ML estimates.

[ML-r²SCAN] Ca₂Al₂O₅ in Ima2, no. 46, pair of Al_Ca and Ca_Al antisite defects, charge: 0: site-exchange energy for two neighboring atoms = 3.47 eV
[ML-r²SCAN] Ba₆Al₃Ni₁₀Pt₁₄ in P1, no. 1, pair of Ba_Al and Al_Ba antisite defects, charge: 0: site-exchange energy for two neighboring atoms = 2.70 eV
[ML-r²SCAN] FeSbTe in P2₁/c, no. 14, pair of Sb_Te and Te_Sb antisite defects, charge: 0: site-exchange energy for two neighboring atoms = 0.28 eV
[ML-r2SCAN+rVV10] MgCa₂CdTe₄ in I4̄2m, no. 121, pair of Ca_Mg and Mg_Ca antisite defects, charge: 0: site-exchange energy for two neighboring atoms = 0.68 eV
[ML-r²SCAN] AgZnAsS₃ in Cc, no. 9, pair of Ag_Zn and Zn_Ag antisite defects, charge: 0: site-exchange energy for two neighboring atoms = 0.50 eV
[ML-r²SCAN] Ca₃Ge in Pm3̄n, no. 223, pair of Ge_Ca and Ca_Ge antisite defects, charge: 0: site-exchange energy for two neighboring atoms = 3.03 eV
[ML-r2SCAN+rVV10] Nb₂Se in P4/nmm, no. 129, pair of Se_Nb and Nb_Se antisite defects, charge: 0: site-exchange energy for two neighboring atoms = 3.14 eV
[ML-r²SCAN] Zn₂CoO₂N in Cmc2₁, no. 36, pair of Co_Zn and Zn_Co antisite defects, charge: 0: site-exchange energy for two neighboring atoms = 0.67 eV